Machine-learning estimates, not calculations

| crystal | theory | remark | work of separation [J/m²] |
|---|---|---|---|
| In(101) coating on Re-ended ReB2(0001) | ML-estimated r²SCAN+rVV10 | this method has passed no lab check, and failed one on pairs that react | 2.9 |
| cubic DyH2(111)/hexagonal K3P(0001) | ML-estimated r²SCAN+rVV10 | this method failed a lab check: work of separation | 0.4 |
| tetragonal YB4(100)/cubic ScPt(111) | ML-estimated r²SCAN+rVV10 | - | 2.7 |
| Nb(110) coating on MgGa2O4(001) | ML-estimated r²SCAN+rVV10 | this method failed a lab check: a work of adhesion's change between two substrates | 1.6 |
| monoclinic TaON(100)/cubic BaSe(100) | ML-estimated r²SCAN+rVV10 | - | 0.6 |
| Pm-3m HfIr3(100) on Fd-3m MgIn2S4(100) | ML-estimated r²SCAN+rVV10 | this method failed a lab check: work of separation | 2.6 |
| Pmmn TaNi3(001) on P-62m TaN(10-10) | ML-estimated r²SCAN+rVV10 | - | 4.4 |
| orthorhombic V6Si5(010)/rutile IrO2(110) | ML-estimated r²SCAN+rVV10 | - | 4 |
| cubic MgAg(100)/orthorhombic AlGaN2(110) [wurtzite (10-10)] | ML-estimated r²SCAN+rVV10 | this method failed a lab check: work of separation | 1.9 |
| c-BN(110)/rhombohedral BaSnF6(01-12) | ML-estimated r²SCAN+rVV10 | - | 1.3 |
| hexagonal Ru(0001)/cubic LuS(100) | ML-estimated r²SCAN+rVV10 | - | 2.6 |
| orthorhombic BaSi2O5(100)/trigonal Pr2O2S(0001) | ML-estimated r²SCAN+rVV10 | - | 0.5 |
| Fm-3m TaC(100) on Cmcm YSi(111) | ML-estimated r²SCAN+rVV10 | - | 1.7 |
| Co(0001) coating on ScB2(10−11) | ML-estimated r²SCAN+rVV10 | this method has passed no lab check, and failed one on pairs that react | 4 |
| Cu(001) coating on Ta2Si(101) | ML-estimated r²SCAN+rVV10 | this method has passed no lab check, and failed one on pairs that react | 3.7 |
| rhombohedral Bi2Se3(0001)/rhombohedral KLaO2(10-14) | ML-estimated r²SCAN+rVV10 | - | 0.4 |
| Sr(001) coating on PbWO4(001) | ML-estimated r²SCAN+rVV10 | this method failed a lab check: a work of adhesion's change between two substrates | 1.1 |
| cubic HfW2(100)/rutile IrO2(100) | ML-estimated r²SCAN+rVV10 | - | 6.1 |
| α-Pt2Si(101)/TaN(10-10) [P-6m2] | ML-estimated r²SCAN+rVV10 | - | 1.4 |
| tetragonal LaOBr(001)/palmierite-type Sr3V2O8(0001) | ML-estimated r²SCAN+rVV10 | - | 0.3 |
| P6/mmm YSi2(11-20) on P-3m1 PtTe2(0001) | ML-estimated r²SCAN+rVV10 | - | 0.8 |
| orthorhombic Si2N2O(100)/cubic CuCl(110) | ML-estimated r²SCAN+rVV10 | - | 1.6 |
| Fm-3m Ag(111) on I-42d AgInTe2(110) | ML-estimated r²SCAN+rVV10 | this method failed a lab check: work of separation | 1 |
| rock-salt TbTe(100)/rutile IrO2(101) | ML-estimated r²SCAN+rVV10 | - | 2.6 |